Machine-learning estimates for materials that may not exist.

ML-r2SCAN+rVV10 gives the nickel gallium aluminum sulfide Ni2GaAlS5 (Cm, no. 8) a formation energy from the elements of -0.78 eV per atom.

ML-r2SCAN+rVV10 gives amorphous niobium silicon zirconium oxynitride (Si/(Nb+Si+Zr) = 0.1, Zr/(Nb+Si+Zr) = 0.07, N/(N+O) = 0.5) (remark: a learned potential made the glass) an E of 129 GPa.

ML-r2SCAN+U gives Fe3(AsO4)2·4H2O (P2_1/c, no. 14) a bulk modulus B_0 of 66 GPa.

ML-r2SCAN+rVV10 gives a-Ta0.89Ti0.11O2.45 (remark: a learned potential made the glass) a formation energy per atom (E_form) of -3.06 eV per atom.

ML-r2SCAN meta-GGA gives a neutral missing Si atom in Hf5Si2C3 (R-3m, no. 166) (Si-rich) a defect formation energy of 2.01 eV.

ML-r2SCAN+rVV10 predicts that AlP(100) [F-43m]/Ir3Si(001) [I4/mcm], fit 2 (remark: this method failed a lab check) has a work of separation of 4.26 J m⁻².

ML-r2SCAN meta-GGA predicts that the platinum gallium telluride PtGaTe (P2_1/c, no. 14) has an effective hole mass of 0.278 m_e.

an ML model of the study of a defect (r2SCAN, against HSE06's band edges) predicts that a substitutional Sc impurity at the Ta site in LaTaO4 (lanthanum tantalate) (P2_1/c, no. 14) (remark: further charges may be stable) has a defect formation energy at mid-gap under the most favorable growth conditions of 0.25 eV.